Estimated by a model fitted to DFT

{"formula": "monoclinic HfO2", "sg": "P21/c", "case": "complex of K in place of one Hf atom and a Lu_Hf substitution", "xc": "ML-estimated HSE06", "complex binding energy, K_Hf(+1) + Lu_Hf(0) → K_Hf–Lu_Hf(+1) [eV]": 0.51}
{"formula": "3C-SiC", "case": "nearest-neighbour configuration of Mg occupying one Si site and the Al-on-C substitution", "xc": "ML-predicted HSE06", "remark": "shallow levels aren't counted", "ε(+1/0) referenced to the valence band edge [eV]": 0.78}